Surrogate-model predictions

cubic FeNi3(100) on a hexagonal Hf(10-10) substrate
functional: ML-r²SCAN+rVV10
W_sep: 4.82 J/m^2

fcc Rh(110) on a tetragonal BaMoO4(112) substrate
functional: ML-r²SCAN+rVV10
remark: this method failed a lab check: work of separation
W_sep: 1.17 J/m^2

hexagonal MoTe2(0001) on an orthorhombic TlF3(010) substrate
functional: ML-r²SCAN+rVV10
W_sep: 0.61 J/m^2

Fm-3m NdTe(100) on P4/mmm CoPt(100)
functional: ML-r²SCAN+rVV10
W_sep: 2.73 J/m^2